Crystal; Space group; Method; Result
Ni5SbY8; F-43m, #216; ML-r²SCAN; universal anisotropy index 0.097
Cr2Pd2N; R-3m; ML-r²SCAN; volume 12.2 Å³/atom
NaCs2As3Br2Cl4O6; R-3, #148; ML-r²SCAN; r2SCAN gap without the coupling 3.90 eV
CuBiO2Br; P21/m, #11; ML-r²SCAN+rVV10; hole density of states mass 4.0 m_e
Lu2WNi9; P4/mmm; ML-r²SCAN; wavelength (dip in reflectance) 563 nm
TaWB2; Pmc21; ML-r²SCAN; resistivity times mean free path along best axis 8.6 ×10⁻¹⁶ Ω m²
Pd2Ir2Al4HfSr3; Pmmn, #59; ML-r²SCAN; reflectance (450 nm) 46.9 %
intermetallic Sc4RhPt3; P4/mmm, #123; ML-r²SCAN; permittivity at 633 nm (ε1) -6.8